Throughout this document, values are a machine-learned model's estimates of what the named functional would produce, not calculations or measurements. Some random noise has been added.

The value we adopt for the estimated r2SCAN meta-GGA minimum segregation energy (interface minus semiconductor interior, at the most favourable site) of the copper interstitial located at the Si(001)/a-HfTiO4 boundary (remark: an idealized interface; a learned potential made the glass) is 0.3 eV.
For the pairing energy (positive means attraction) for neutral defects of the Zr-vacancy pair (Zr_La–Va_La) in hexagonal La2O3, estimated HSE06 hybrid DFT yields about 3.23 eV.
Estimated r2SCAN meta-GGA relaxed work of adhesion for Mg(0001) in contact with W-terminated WC(0001) (tungsten carbide type) across an interface containing hydrogen at 1 monolayer coverage (remark: not checked against measurements): 1.89 J/m2.
For the Pd (fcc)/Si(110) interface with the In_Si substitutional defect (remark: an idealized interface), the interfacial dopant segregation energy at the estimated r2SCAN meta-GGA level of theory is about -2.0 eV.
The predicted work of separation after relaxation for Mg(0001) deposited over phosphorus at 7.0 atoms per nm² on B-terminated MgB2(0001) (aluminium diboride type) (remark: this method has passed no lab check, and failed one on pairs that react), using estimated r²SCAN+rVV10, is 2.0 J/m2.
The estimated r2SCAN meta-GGA data give the segregation energy (best interface site versus semiconductor bulk, negative values favour pile-up) for an interstitial hydrogen atom at an interface site in the Pt/SiGe(110) stack (remark: an idealized interface) as about -0.5 eV.
In estimated HSE06 hybrid DFT, the E_b (positive if bound) for neutral defects associated with a native O interstitial adjacent to an As dopant on a Zr site in zircon-type ZrSiO4 is about 3.4 eV.
Our estimated r2SCAN meta-GGA estimate of the minimum segregation energy (interface minus semiconductor interior, at the most favourable site) for interstitial chromium in the interfacial region of TiRh3/SiGe(110) (remark: an idealized interface) is about -1.2 eV.
For an extra sodium atom between lattice sites in the interfacial region of a-Sc0.6La0.4O1.5/Si(001) (remark: an idealized interface; a learned potential made the glass), the interfacial segregation energy at the estimated r2SCAN meta-GGA level of theory is -4.0 eV.
Going by estimated r2SCAN meta-GGA, the work of separation for the TiAl(101)/Hf-terminated SrHfO3(101) (orthorhombic perovskite type) stack with 6.8 zirconium atoms per square nanometre between the layers (remark: not checked against measurements) should be 1.84 J/m2.
Within the estimated HSE06 hybrid DFT approximation, the complex binding energy (neutral pair from neutral constituents, positive = bound) for the Mg_{B}-Cl_{As} associate in cubic BAs (F-43m) takes the value 3.63 eV.
Within estimated r2SCAN meta-GGA, the dopant segregation energy (positive if the dopant prefers the semiconductor interior to every interface site) for arsenic at a site normally held by Si placed at the Sb-on-Si(001) interface (remark: an idealized interface) comes to -0.28 eV.
The estimated r2SCAN meta-GGA number for the interfacial segregation energy (energy at the preferred interface site, taking the semiconductor interior as zero) of an interface between Ti2AlC and SiGe(001) containing a single fluorine interstitial (remark: an idealized interface) is -1.73 eV.
The binding energy (positive if bound) for neutral pair from neutral constituents that estimated HSE06 hybrid DFT assigns to Sc on Si's site next to interstitial Cl in diamond cubic Si (Fd-3m) is about 2.35 eV.
The value we adopt for the estimated HSE06 hybrid DFT pair binding energy (positive means attraction) for neutral defects of Cu on Si's site next to interstitial Ta in diamond cubic Si (Fd-3m) is 2.2 eV.
In the case of a nearest-neighbor Ba_Si–Mo_Si pair in silicon (Si), the pair binding energy for neutral defects (positive = bound) from estimated HSE06 hybrid DFT is about 2.61 eV.
